Values estimated by a neural network for real and hypothetical materials (not simulated directly)

Calculations on Be(0001) on TiO2(100) (rutile structure) with ML-r2SCAN+rVV10 (remark: this method failed a lab check) yield a W_sep of 1.0 J/m^2.
With ML-r2SCAN+rVV10, we obtain for Cmcm YSi(010) on P6/mmm NbAu2(10-10) (remark: this method failed a lab check) a W_sep of 3.2 J/m^2.
Calculations on the (111) facet of Ca₂Zr₃HgBi₆S₁₈ (C2/c, monoclinic) with ML-r²SCAN yield an ionization potential (IP) of 5.6 eV.
Calculations on the Sr₂TiO₄ (001) (K2NiF4 structure)–Sb (0001) interface with ML-r2SCAN+rVV10 with HSE06 band edges yield a Φ_Bn of 2.4 eV.